orthorhombic Cd7 S2 Se6 Zn1 [No. 59] was studied in ML-r²SCAN, where its electronic contribution to the dielectric constant equals 6.25.
Zr and Hf on each other's sites in LiLuHf4Zr15O39 [P1] (charge: 0) was studied in ML-r²SCAN, where its formation energy of a close antisite pair equals -0.50 eV.
monoclinic ordered Cs<sub>0.4</sub>Na<sub>0.6</sub>Br [No. 12] was studied in ML-r2SCAN+rVV10, where its effective mass of electrons equals 0.36 mₑ.
Within ML-r²SCAN, orthorhombic Hf1 Sn3 Ta2 [No. 19] is found to have a room-temperature resistivity of 48 μΩ·cm.
Migration of the N vacancy in tetragonal Ga1 N2 Ti1 [No. 123] (path: the easiest) was studied in ML-r2SCAN on a learned potential's paths, where its migration barrier equals 1.85 eV.
Within ML-r²SCAN, crystalline HfMoC2 on amorphous HfO2 (remark: a learned potential made the glass) is found to have an unrelaxed W<sub>sep</sub> of 1.99 J/m2.
CuAu(101) on a monoclinic tungsten trioxide-structured WO<sub>3</sub>(001) substrate was studied in ML-r2SCAN+rVV10 with HSE06 band edges, where its Φ<sub>Bn</sub> equals 0.32 eV.
Within ML-r²SCAN, the ReB<sub>2</sub>–β-Ga<sub>2</sub>O<sub>3</sub>(001) interface is found to have a specific interfacial energy of 2.41 J/m2.
Within ML-r2SCAN with HSE06 band edges, I replacing Se in tetragonal Ga2 Se1 Si1 [No. 122] (in the growth that favours it most) (remark: further charges may be stable) is found to have a formation energy with the Fermi level at midgap of 1.47 eV.
Within ML-HSE, monoclinic Cu1 Ga4 In1 Se8 [No. 5] is found to have an electronic contribution to the dielectric constant of 6.99.
Within ML-r2SCAN+rVV10, a Ru(10-10) contact to 1L-α-In<sub>2</sub>Se<sub>3</sub> (octahedral In down) is found to have an unrelaxed work of adhesion of 3.99 J/m2.
Within ML-r2SCANh, Li5AlCl8 [Cmmm] is found to have a static dielectric constant of 9.5.
Within an ML model of a dielectric-dependent hybrid with spin–orbit coupling, the junction between KNbO<sub>3</sub> and PbSnO<sub>3</sub>, strained to K<sub>0.5</sub>Ag<sub>0.5</sub>NbO<sub>3</sub> (001) (remark: this method failed a lab check) is found to have a ΔE<sub>c</sub> (PbSnO<sub>3</sub> relative to KNbO<sub>3</sub>) of 0.70 eV.
Within ML-r2SCAN+rVV10 with HSE06 band edges, Pd<sub>4</sub>S(100)/AlP(110) (remark: this method failed a lab check) is found to have a Φ<sub>Bn</sub> of 0.90 eV.
Within ML-HSE, Ba vacancy in Ba2PbHf2O7 [P4/nmm] (remark: further charges may be stable) is found to have a (+1/0) defect level above the top of the valence band of 0.25 eV.
a Sn(101) contact to 1L-SnSe<sub>2</sub> was studied in ML-r2SCAN+rVV10, where its unrelaxed work of adhesion equals 0.87 J/m2.
Within ML-r²SCAN, cubic Hg4 Ir4 Mg3 Zn10 [No. 221] is found to have a predicted E<sub>gap</sub> of 0.00 eV.
Within ML-r²SCAN, the (010) surface of BaCu4Te3 [Cmcm] is found to have an ionization potential (IP) of 2.70 eV.
the junction between GaAs and In<sub>0.5625</sub>Al<sub>0.375</sub>Ga<sub>0.0625</sub>P, strained to In<sub>0.1875</sub>Al<sub>0.8125</sub>As<sub>0.0625</sub>P<sub>0.9375</sub> (001) was studied in ML-HSE06 with spin–orbit coupling (remark: this method failed a lab check), where its ΔE<sub>v</sub> (GaAs relative to In<sub>0.5625</sub>Al<sub>0.375</sub>Ga<sub>0.0625</sub>P) equals 0.67 eV.
orthorhombic As1 Cs1 H2 [No. 59] was studied in ML-r²SCAN, where its hole effective mass equals 0.79 mₑ.
The (10-11) surface of Gd4Po2Te2S5 [R-3] was studied in ML-RPBE, where its E<sub>ad</sub> of O using RPBE equals 0.40 eV.
ScMg2Pd [I4/mmm] was studied in ML-r²SCAN, where its room-temperature resistivity equals 18.0 μΩ·cm.
monoclinic B4 F2 O11 Sm2 U2 [No. 4] was studied in ML-r²SCAN, where its E<sub>form</sub> equals -3.26 eV/atom.
The (100) face of monoclinic Cu1 Zn2 Zr2 [No. 12] was studied in ML-r2SCAN+rVV10, where its γ<sub>surf</sub> equals 1.88 J/m2.
Within ML-r2SCAN+rVV10, a W(111) contact to 1L-SnSe is found to have an unrelaxed work of adhesion of 4.11 J/m2.
a-Ge–Si–Sb–Te–Se (18 at.% Ge, 10 at.% Si, 28 at.% Sb, 34 at.% Te and 10 at.% Se) was studied in an ML model of a learned potential, where its mass density equals 5.18 g/cc.
Within an ML model of a dielectric-dependent hybrid with spin–orbit coupling, the junction between PbTiO<sub>3</sub> and Ba<sub>0.5</sub>Sr<sub>0.5</sub>TiO<sub>3</sub>, strained to Ba<sub>0.5</sub>Sr<sub>0.5</sub>Hf<sub>0.25</sub>Sn<sub>0.75</sub>O<sub>3</sub> (001) (remark: this method failed a lab check) is found to have a ΔE<sub>v</sub> (PbTiO<sub>3</sub> relative to Ba<sub>0.5</sub>Sr<sub>0.5</sub>TiO<sub>3</sub>) of 0.68 eV.
orthorhombic Er8 O8 S3 Se3 [No. 40] was studied in ML-r²SCAN, where its high-frequency dielectric constant ε<sub>∞</sub> (r2SCAN) equals 6.21.
Ir replacing Si in tetragonal Ba2 O8 Si2 Ti1 [No. 100] was studied in ML-r2SCAN with HSE06 band edges (remark: further charges may be stable), where its (0/−1) defect level above the top of the valence band equals 3.58 eV.
Within ML-r²SCAN, the VP–H-terminated diamond(001) interface is found to have a specific interfacial energy of 2.22 J/m2.
Within ML-r²SCAN, orthorhombic F7 K3 Pd1 [No. 25] is found to have a bulk modulus B of 27.7 GPa.
Within ML-r²SCAN, the (010) surface of ZnAlPTe [Pmn21] is found to have an ionization potential (IP) of 5.28 eV.